Surrogate-model predictions

* HfIr3(111) covered by Co2FeAl(100): ML-predicted r²SCAN+rVV10 work of separation 4.53 J/m^2
* Na(110) on RuO2(100) (rutile structure): ML-predicted r²SCAN+rVV10 (remark: this method has passed no lab check, and failed one on pairs that react) work of separation 2.02 J/m^2
* BeTe(111)B covered by Ag2BaSnS4(100): ML-predicted r²SCAN+rVV10 work of separation 0.78 J/m^2
* CaSb2O6(11-20) covered by Pt2B(0001): ML-predicted r²SCAN+rVV10 (remark: this method failed a lab check: work of separation) work of separation 2.26 J/m^2
* PdSb2(110) covered by Nb2B3(010): ML-predicted r²SCAN+rVV10 work of separation 3.28 J/m^2
* RbBr(100) covered by Fe2B(001): ML-predicted r²SCAN+rVV10 (remark: this method failed a lab check: work of separation) work of separation 0.13 J/m^2
* I4/mmm ZrAl3(001) on I-42m Cu2CdSnTe4(001): ML-predicted r²SCAN+rVV10 (remark: this method failed a lab check: work of separation) work of separation 1.31 J/m^2
* ThRh3(111) covered by TaO2(100): ML-predicted r²SCAN+rVV10 work of separation 2.32 J/m^2